Estimated by a model fitted to DFT

formula; theory; remark; result
Fd-3m Fe3O4(111) on P63/mmc Hf2S(0001); ML-predicted r2SCAN+rVV10; -; work per unit area to separate the interface into two free surfaces 3.25 J/m2
bismuth(0001)/orthorhombic perovskite-structured calcium stannate (001); ML-predicted r2SCAN+rVV10; this method failed a lab check: a work of adhesion's change between two substrates; reversible work per unit area to separate the interface into two free surfaces 0.47 J/m2
MgB9N(0001)/tin selenide (100) (Pnma); ML-predicted r2SCAN+rVV10; -; work per unit area to separate the interface into two free surfaces 0.87 J/m2
Ru5Si3(110)/lithium sulfide (110); ML-predicted r2SCAN+rVV10; this method failed a lab check: work of separation; work per unit area to separate the interface into two free surfaces 1.66 J/m2
Pm-3m LaMg(110) on F-43m SiGe(110); ML-predicted r2SCAN+rVV10; this method failed a lab check: work of separation; work per unit area to separate the interface into two free surfaces 2.72 J/m2
Cmcm ScGe2(021) on Fm-3m Rb2O(111); ML-predicted r2SCAN+rVV10; this method failed a lab check: work of separation; work per unit area to separate the interface into two free surfaces 0.57 J/m2
titanium diboride (10-11)/barium calcium tungstate (112); ML-predicted r2SCAN+rVV10; this method failed a lab check: work of separation; work per unit area to separate the interface into two free surfaces 1.95 J/m2
PaIr3(111)/trinickel silicide (111); ML-predicted r2SCAN+rVV10; -; work per unit area to separate the interface into two free surfaces 4.13 J/m2
molybdenum digermanide (001)/cubic carbon(110); ML-predicted r2SCAN+rVV10; this method failed a lab check: work of separation; work per unit area to separate the interface into two free surfaces 3.89 J/m2
P6222 TaGe2(10-10) on P4/mmm CuAu(001); ML-predicted r2SCAN+rVV10; -; work per unit area to separate the interface into two free surfaces 3.22 J/m2
Cmmm Ta5B6(111) on I41/amd Mo2N(001); ML-predicted r2SCAN+rVV10; -; work per unit area to separate the interface into two free surfaces 3.75 J/m2
I41/a SrMoO4(101) on Pmc21 InGaN2(010) [wurtzite (10-10)]; ML-predicted r2SCAN+rVV10; -; work per unit area to separate the interface into two free surfaces 0.88 J/m2
Pm-3m NdB6(111) on R-3c InF3(01-12); ML-predicted r2SCAN+rVV10; this method failed a lab check: work of separation; work per unit area to separate the interface into two free surfaces 1.06 J/m2
Ti3AlC(100)/TaMoN(001); ML-predicted r2SCAN+rVV10; -; work per unit area to separate the interface into two free surfaces 4.48 J/m2
lanthanum hexaboride (111)/indium phosphide (110); ML-predicted r2SCAN+rVV10; this method failed a lab check: work of separation; work per unit area to separate the interface into two free surfaces 0.81 J/m2
P6/mmm TiB2(0001) on Pm-3m CoGa(111); ML-predicted r2SCAN+rVV10; -; work per unit area to separate the interface into two free surfaces 5.28 J/m2
monoclinic molybdenum dioxide (010)/AlGaN2(100) [wurtzite (11-20)]; ML-predicted r2SCAN+rVV10; this method failed a lab check: work of separation; work per unit area to separate the interface into two free surfaces 2.02 J/m2
niobium disilicide (10-10)/tantalum dioxide (100); ML-predicted r2SCAN+rVV10; -; work per unit area to separate the interface into two free surfaces 1.65 J/m2
Nb5Ge3(211)/dysprosium(10-10); ML-predicted r2SCAN+rVV10; -; work per unit area to separate the interface into two free surfaces 3.05 J/m2
Cu2ZnSiTe4(110)/RbO(001); ML-predicted r2SCAN+rVV10; -; work per unit area to separate the interface into two free surfaces 0.38 J/m2
thorium(110)/SrNb4O6(001); ML-predicted r2SCAN+rVV10; -; work per unit area to separate the interface into two free surfaces 1.93 J/m2
ScNi2(100)/V3Sb(100); ML-predicted r2SCAN+rVV10; -; work per unit area to separate the interface into two free surfaces 4.39 J/m2
Pm-3m ScPd3(111) on Cmc21 Zn2PN3(100); ML-predicted r2SCAN+rVV10; this method failed a lab check: work of separation; work per unit area to separate the interface into two free surfaces 1.85 J/m2
osmium(0001)/B-terminated aluminium diboride-structured tantalum diboride (0001); ML-predicted r2SCAN+rVV10; this method has passed no lab check, and failed one on pairs that react; reversible work per unit area to separate the interface into two free surfaces 4.31 J/m2